Estimates, from a fitted model

compound | ML-estimated total thermal conductivity [W/(m K)]
lithium scandium fluoride (Li3ScF6): 3.50
cubic LaSbPd [F-43m]: 1.70
cesium gallium mercury sulfide (Cs4Ga2Hg6S11): 0.435
Ti3Si4Ni3: 6.8
silver tin telluride (AgSnTe): 9.9
Li0.12Sn2As2S0.48: 3.34
terbium magnesium titanium antimonide (TbMgTiSb3): 2.29
B2N4Zn3: 6.5
Zn3Sn3BAs3N4: 3.02
YPdSn: 15.6
monoclinic silver titanium phosphide (Ag5TiP3) [P2_1/c]: 2.97
erbium zirconium oxide (Er2Zr2O7): 1.89
Yb1.004Mg0.982Fe0.011Mn0.0003Co0.0027Si2O6: 4.61
Ni(SbTe2)2: 2.50
Cs2.82Rb0.18Bi2I6Cl3: 0.197
SbF5: 2.57